Q: What does ML-r2SCAN+rVV10 give for amorphous Y49Cu24Ta23Ca4 oxide (remark: a learned potential made the glass)?
A: The density ρ is 6.2 g cm⁻³.

Q: What does ML-r2SCAN+rVV10 give for a-As77Sb23 (remark: a learned potential made the glass)?
A: The density ρ is 5.3 g cm⁻³.

Task: estimate the ML-r2SCAN+rVV10 result for amorphous 87In2O3·13P2O5 (remark: a learned potential made the glass).
Answer: density ρ 6.3 g cm⁻³

Q: What does ML-r2SCAN+rVV10 give for amorphous Ge41Bi39S20 (remark: a learned potential made the glass)?
A: The density ρ is 6.1 g cm⁻³.

Q: What does ML-r2SCAN+rVV10 give for amorphous 91.3ZnO·4.9Al2O3·3.8Ga2O3 (remark: a learned potential made the glass)?
A: The density ρ is 5.2 g cm⁻³.

Q: What does ML-r2SCAN+rVV10 give for amorphous 33.3In2O3·36.4SnO2·18.2Ga2O3·12.1ZnO (remark: a learned potential made the glass)?
A: The density ρ is 6.4 g cm⁻³.

Q: What does ML-r²SCAN give for amorphous Zr72Co18B10 alloy (remark: a learned potential made the glass)?
A: The density ρ is 6.7 g cm⁻³.

Q: What does ML-r2SCAN+rVV10 give for a-Ag7Ge40Sb10Se43 (remark: a learned potential made the glass)?
A: The density ρ is 5.3 g cm⁻³.

Task: estimate the ML-r2SCAN+rVV10 result for amorphous Zn48Ga26W15In11 oxide (remark: a learned potential made the glass).
Answer: density ρ 5.9 g cm⁻³

Q: What does ML-r2SCAN+rVV10 give for a-Zr0.75Hf0.25O0.348N1.101 (remark: a learned potential made the glass)?
A: The density ρ is 6.7 g cm⁻³.

Task: estimate the ML-r2SCAN+rVV10 result for amorphous Si70La30 oxynitride with 65% N (remark: a learned potential made the glass).
Answer: density ρ 4.2 g cm⁻³

Task: estimate the ML-r²SCAN result for amorphous Cr74Ta10Si6B10 alloy (remark: a learned potential made the glass).
Answer: density ρ 7.9 g cm⁻³

Task: estimate the ML-r²SCAN result for amorphous Zr76Y10Ta6Cu8 (remark: a learned potential made the glass).
Answer: density ρ 6.8 g cm⁻³

Q: What does ML-r²SCAN give for amorphous Bi59Ta30Ba11 alloy (remark: a learned potential made the glass)?
A: The density ρ is 9.7 g cm⁻³.

Task: estimate the ML-r2SCAN+rVV10 result for amorphous 69.3SiO2·30.7La2O3 (remark: a learned potential made the glass).
Answer: density ρ 4.5 g cm⁻³

Q: What does ML-r²SCAN give for amorphous Zr39Ti31Y30 alloy (remark: a learned potential made the glass)?
A: The density ρ is 5.3 g cm⁻³.